Estimated by a model fitted to DFT

P6$_{3}$/mmc Ti$_{2}$AlC(0001)/I4/mmm Th$_{2}$N$_{2}$Te(103) by ML-estimated r2SCAN+rVV10 (remark: this method failed a lab check: work of separation) => work of separation 2.37 J/m2
Pnma LaYO$_{3}$(100)/Pm-3m KNiF$_{3}$(100) by ML-estimated r2SCAN+rVV10 => work of separation 1.19 J/m2
I4/mmm NbGa$_{3}$(001)/Pm-3m Cu$_{3}$Au(110) by ML-estimated r2SCAN+rVV10 => work of separation 3.14 J/m2
Pa-3 MgSe$_{2}$(100)/Fm-3m NaI(100) by ML-estimated r2SCAN+rVV10 => work of separation 0.45 J/m2
Pnma Pd$_{3}$B(010)/P6$_{3}$/mmc Hf(10-10) by ML-estimated r2SCAN+rVV10 => work of separation 4.84 J/m2
P212121 BaGeO3(001) on Fd-3m Ge(111) by ML-estimated r2SCAN+rVV10 => work of separation 0.67 J/m2
Fm-3m BaF$_{2}$(111)/Fm-3m CeO$_{2}$(110) by ML-estimated r2SCAN+rVV10 => work of separation 0.89 J/m2
Fm-3m Ar(100)/F-43m GaAs(100) by ML-estimated r2SCAN+rVV10 => work of separation 0.14 J/m2
Pnma Ni$_{2}$Ge(100)/Pm-3m PrHg(110) by ML-estimated r2SCAN+rVV10 => work of separation 2.57 J/m2
Fm-3m HfB$_{12}$(110)/Fd-3m Ca$_{2}$Nb$_{2}$O$_{7}$(110) by ML-estimated r2SCAN+rVV10 (remark: this method failed a lab check: work of separation) => work of separation 1.7 J/m2
I4mm BaSrTi$_{2}$O$_{6}$(100) [perovskite (110)]/P-43m Cu$_{3}$NbS$_{4}$(110) by ML-estimated r2SCAN+rVV10 => work of separation 1.19 J/m2
Cmcm SrSn(001) on Ibam Ba2ZnAs2(010) by ML-estimated r2SCAN+rVV10 (remark: this method failed a lab check: work of separation) => work of separation 0.65 J/m2
F-43m ZnS(110) on I-4 InPS4(100) by ML-estimated r2SCAN+rVV10 => work of separation 0.31 J/m2
Fm-3m Ir(111)/P6$_{3}$/mmc Sr(0001) by ML-estimated r2SCAN+rVV10 => work of separation 3.05 J/m2
TiN(001) on NbB(111) (CrB structure) by ML-estimated r2SCAN+rVV10 (remark: this method has passed no lab check, and failed one on pairs that react) => work of separation 2.48 J/m2
Pm-3m YZn(111)/Pm-3m Ti$_{3}$AlC(111) by ML-estimated r2SCAN+rVV10 => work of separation 3.06 J/m2
Pbca ZnSb(100)/Pnma Sn$_{2}$S$_{3}$(101) by ML-estimated r2SCAN+rVV10 => work of separation 0.21 J/m2
P4/mmm TiAl(001)/Fm-3m Ba$_{2}$MgWO$_{6}$(111) by ML-estimated r2SCAN+rVV10 (remark: this method failed a lab check: work of separation) => work of separation 1.72 J/m2
Fm-3m Ac(111)/P-3m1 PtTe$_{2}$(0001) by ML-estimated r2SCAN+rVV10 => work of separation 1.98 J/m2
Fm-3m ThP(100)/Pnnm FeAs$_{2}$(101) by ML-estimated r2SCAN+rVV10 (remark: this method failed a lab check: work of separation) => work of separation 2.06 J/m2
Pm-3m VTc(111)/Cm ScAl$_{3}$N$_{4}$(010) [wurtzite (11-20)] by ML-estimated r2SCAN+rVV10 (remark: this method failed a lab check: work of separation) => work of separation 2.93 J/m2
P4$_{2}$/n Nb$_{3}$Si(100)/Pnma Cd$_{2}$GeAs$_{4}$(001) by ML-estimated r2SCAN+rVV10 (remark: this method failed a lab check: work of separation) => work of separation 2.46 J/m2
Fm-3m Ag(100) on Pm-3m LiTl(110) by ML-estimated r2SCAN+rVV10 => work of separation 1.68 J/m2
Fm-3m Cu(100) on P21/m ZrTe3(001) by ML-estimated r2SCAN+rVV10 => work of separation 1.28 J/m2